Machine-learning estimates, not calculations

Compound  Theory  Remark  W_sep [J/m²]
K(110)/Sr-terminated SrHfO₃(101) (orthorhombic perovskite structure)  estimated r2SCAN+rVV10  this method failed a lab check: a work of adhesion's change between two substrates  0.33
Ti(10-11) [P6₃/mmc] on a Pd₃B(001) [Pnma] substrate  estimated r2SCAN+rVV10  -  4.34
CaPtO₃(110) [Cmcm] on a C(110) [Fd-3m] substrate  estimated r2SCAN+rVV10  -  2.84
TaMoN(001) [P4/nmm] on a Ta₂C(0001) [P-3m1] substrate  estimated r2SCAN+rVV10  -  3.11
P-421c Pd4S(100) on R-3c Ga2O3(0001)  estimated r2SCAN+rVV10  this method failed a lab check: work of separation  1.54
ZrTe₃(001) [P2₁/m] on a Zr₅Te₄(110) [I4/m] substrate  estimated r2SCAN+rVV10  -  0.81
P4mm BaTiO3(110) on R-3m Ba3As2O8(01-12)  estimated r2SCAN+rVV10  -  1.24
MgTa₂O₆(100) [P4₂/mnm] on a Ca₃SnO(100) [Pm-3m] substrate  estimated r2SCAN+rVV10  -  1.05
Al(111)/Ni₂B(101) (CuAl2 structure)  estimated r2SCAN+rVV10  this method has passed no lab check, and failed one on pairs that react  4.07
HfMo₂(100) [Fd-3m] on a LuS(100) [Fm-3m] substrate  estimated r2SCAN+rVV10  -  2.82
Nb(110) on KTaO3(110) (cubic perovskite structure)  estimated r2SCAN+rVV10  this method failed a lab check: a work of adhesion's change between two substrates  1.8
ZrSe₃(001) [P2₁/m] on a Ba₄Sb₂O(101) [I4/mmm] substrate  estimated r2SCAN+rVV10  -  0.66